Task: estimate the ML-r2SCAN+rVV10 with HSE06 band edges result for a Li_Mg center in ordered Mg0.125Cd0.875Te in #216 (in the growth that favours it most) (remark: further charges may be stable).
Answer: formation energy at the VBM for charge state 0 1.0 eV

Q: What does ML-r2SCAN with HSE06 band edges give for a V_Li center in LiCuS in #62 (in the growth that favours it most) (remark: further charges may be stable)?
A: The formation energy at the VBM for charge state 0 is 0.8 eV.

Q: What does ML-r2SCAN with HSE06 band edges give for a La_Ba center in Ba2ThO4 in #139 (in the growth that favours it most) (remark: further charges may be stable)?
A: The formation energy at the VBM for charge state 0 is 0.9 eV.

Q: What does ML-r2SCAN with HSE06 band edges give for an O_P center in LaSiAs2P in #148 (in the growth that favours it most) (remark: further charges may be stable)?
A: The formation energy at the VBM for charge state 0 is 2.3 eV.

Task: estimate the ML-r2SCAN with HSE06 band edges result for a Bi_Rb center in RbSnBi in #62 (in the growth that favours it most) (remark: further charges may be stable).
Answer: formation energy at the VBM for charge state 0 1.0 eV

Q: What does ML-r2SCAN with HSE06 band edges give for Fe on Mg's site in MgO in P63mc (in the growth that favours it most) (remark: further charges may be stable)?
A: The formation energy at the VBM for charge state 0 is 0.8 eV.

Q: What does ML-r2SCAN with HSE06 band edges give for a Sc_Y center in cubic KY3F10 (in the growth that favours it most) (remark: further charges may be stable)?
A: The formation energy at the VBM for charge state 0 is 0.0 eV.

Task: estimate the ML-r2SCAN with HSE06 band edges result for a Li_Be center in ordered Be3Zn0.5Cd0.5Te4 in #146 (in the growth that favours it most) (remark: further charges may be stable).
Answer: formation energy at the VBM for charge state 0 0.9 eV

Task: estimate the ML-r2SCAN with HSE06 band edges result for a V_Zn center in GeZnAsF in #129 (in the growth that favours it most) (remark: further charges may be stable).
Answer: formation energy at the VBM for charge state 0 0.9 eV

Q: What does ML-r2SCAN with HSE06 band edges give for a V_Cl center in BaClF in #129 (in the growth that favours it most) (remark: further charges may be stable)?
A: The formation energy at the VBM for charge state 0 is 0.5 eV.

Task: estimate the ML-r2SCAN+rVV10 with HSE06 band edges result for Zn on Ga's site in GaAs in F-43m (in the growth that favours it most) (remark: further charges may be stable).
Answer: formation energy at the VBM for charge state 0 0.5 eV

Task: estimate the ML-r2SCAN+rVV10 with HSE06 band edges result for a Hg_i center in HgSb2S4 in #12 (in the growth that favours it most) (remark: further charges may be stable).
Answer: formation energy at the VBM for charge state 0 1.7 eV

Task: estimate the ML-r2SCAN+rVV10 with HSE06 band edges result for a N_Te center in As2Te3 in #14 (in the growth that favours it most) (remark: further charges may be stable).
Answer: formation energy at the VBM for charge state 0 3.1 eV

Task: estimate the ML-r2SCAN+rVV10 with HSE06 band edges result for a H_i center in CuHgSeBr in #51 (in the growth that favours it most) (remark: further charges may be stable).
Answer: formation energy at the VBM for charge state 0 1.5 eV

Q: What does ML-r2SCAN with HSE06 band edges give for a Ga_In center in In2ZnSnSe4 in #82 (in the growth that favours it most) (remark: further charges may be stable)?
A: The formation energy at the VBM for charge state 0 is 0.3 eV.

Q: What does ML-r2SCAN with HSE06 band edges give for a Zr_Na center in NaCdGeAs2 in #2 (in the growth that favours it most) (remark: further charges may be stable)?
A: The formation energy at the VBM for charge state 0 is 2.2 eV.

Q: What does ML-r2SCAN+rVV10 with HSE06 band edges give for a Li_Cd center in ordered Hg0.5Cd0.5Te in #156 (in the growth that favours it most) (remark: further charges may be stable)?
A: The formation energy at the VBM for charge state 0 is 0.6 eV.

Task: estimate the ML-r2SCAN+rVV10 with HSE06 band edges result for an Al_Zn center in ZnIn4As4Se in #160 (in the growth that favours it most) (remark: further charges may be stable).
Answer: formation energy at the VBM for charge state 0 0.2 eV

Task: estimate the ML-r2SCAN with HSE06 band edges result for Zn vacancy in BeZnGe2As4 in I-4 (in the growth that favours it most) (remark: further charges may be stable).
Answer: formation energy at the VBM for charge state 0 2.1 eV

Task: estimate the ML-r2SCAN+rVV10 with HSE06 band edges result for a V_Ge center in Ge8N7P in #216 (in the growth that favours it most) (remark: further charges may be stable).
Answer: formation energy at the VBM for charge state 0 5.1 eV

Task: estimate the ML-r2SCAN with HSE06 band edges result for interstitial Ag in AgIrO2 in R-3m (in the growth that favours it most) (remark: further charges may be stable).
Answer: formation energy at the VBM for charge state 0 3.8 eV

Task: estimate the ML-r2SCAN with HSE06 band edges result for Ni on Zn's site in ZnIn2SnP4 in I-42m (in the growth that favours it most) (remark: further charges may be stable).
Answer: formation energy at the VBM for charge state 0 1.2 eV

Task: estimate the ML-r2SCAN+rVV10 with HSE06 band edges result for a Te_i center in Sn3CdTe4 in #215 (in the growth that favours it most) (remark: further charges may be stable).
Answer: formation energy at the VBM for charge state 0 1.3 eV

Task: estimate the ML-r2SCAN+rVV10 with HSE06 band edges result for a Sn_As center in SnAs4Se8 in #216 (in the growth that favours it most) (remark: further charges may be stable).
Answer: formation energy at the VBM for charge state 0 0.4 eV